formula; space group; theory; result
Cs3SbSe4; Pnma; ML-HSE06; high-frequency dielectric constant 3.95
BiCl3; C2/m; ML-HSE06; high-frequency dielectric constant 3.76
AsTeSe2; P1; ML-r²SCAN; high-frequency dielectric constant ε_∞ (r2SCAN) 7.46
GdPS4; Cmmm; ML-HSE06; high-frequency dielectric constant 4.90